Surrogate-model predictions

Compound, Method, Remark, Work of separation [J/m2]
P6/mmm LaGa2(0001) on P-3m1 AgScSe2(10-10), ML-predicted r2SCAN+rVV10, this method failed a lab check: work of separation, 2
Co₂FeAl(100) [Fm3̄m]/YB₄(110) [P4/mbm], ML-predicted r2SCAN+rVV10, -, 4
TiAl(101) on PdCoO₂(011̄2), ML-predicted r2SCAN+rVV10, "this method has passed no lab check, and failed one on pairs that react", 3.5
Ti(0001) on quartz-structured SiO₂(0001), ML-predicted r2SCAN+rVV10, this method failed a lab check: a work of adhesion's change between two substrates, 0.4
P-43m Cu3TaSe4(100) on I4/mmm Sr3Ti2O7(001), ML-predicted r2SCAN+rVV10, -, 0.9
Mg₄Ta₂O₉(0001) [P3̄c1]/MoSe₂(0001) [P6₃/mmc], ML-predicted r2SCAN+rVV10, -, 0.5
Cr₃Si(100) [Pm3̄n]/Mo₂N(101) [I4₁/amd], ML-predicted r2SCAN+rVV10, -, 5.5
Cs(110) [Im3̄m]/CuAlS₂(110) [I4̄2d], ML-predicted r2SCAN+rVV10, this method failed a lab check: work of separation, 0.8
SiO₂(101̄0) [P3₂21]/PbO(100) [Pbcm], ML-predicted r2SCAN+rVV10, -, 1.4
AuZn(100) [Pm3̄m]/CuSbS₂(001) [Pnma], ML-predicted r2SCAN+rVV10, this method failed a lab check: work of separation, 1.2
Pt(100) [Fm3̄m]/CoAl(110) [Pm3̄m], ML-predicted r2SCAN+rVV10, -, 5.1
BaNb₇O₉(001) [P4/mmm]/ScSe(100) [Fm3̄m], ML-predicted r2SCAN+rVV10, -, 1.5
LaZn(110) [Pm3̄m]/Mo₃B₂(201) [P4/mbm], ML-predicted r2SCAN+rVV10, -, 3
LiGa(110) [Fd3̄m]/Cu(110) [Fm3̄m], ML-predicted r2SCAN+rVV10, -, 2.7
HfSiS(001) [P4/nmm]/Pr₂O₂S(011̄1) [P3̄m1], ML-predicted r2SCAN+rVV10, this method failed a lab check: work of separation, 0.5
Ti₂InN(0001) [P6₃/mmc]/Cu₃Sn(100) [Pmmn], ML-predicted r2SCAN+rVV10, -, 3.7
CaAl₄O₇(100) [C2/c]/Be₂C(111) [Fm3̄m], ML-predicted r2SCAN+rVV10, -, 0.9
TiIr₃(110) [Pm3̄m]/TaB₂(101̄1) [P6/mmm], ML-predicted r2SCAN+rVV10, -, 4.3
LaMg₃(111) [Fm3̄m]/W(111) [Im3̄m], ML-predicted r2SCAN+rVV10, -, 3.3
LaH₂(111) [Fm3̄m]/Pt₂Ge₃(001) [Pnma], ML-predicted r2SCAN+rVV10, -, 2
TiAl₃(001) [I4/mmm]/Cu₃Au(110) [Pm3̄m], ML-predicted r2SCAN+rVV10, -, 3.5
CuAu(001) [P4/mmm]/SrZrO₃(100) [Pm3̄m], ML-predicted r2SCAN+rVV10, this method failed a lab check: work of separation, 1.9
LuPd(100) [Pm3̄m]/PtAl(110) [P2₁3], ML-predicted r2SCAN+rVV10, -, 4
Os(0001) on In2O3(01−12) (corundum structure), ML-predicted r2SCAN+rVV10, this method failed a lab check: a work of adhesion's change between two substrates, 2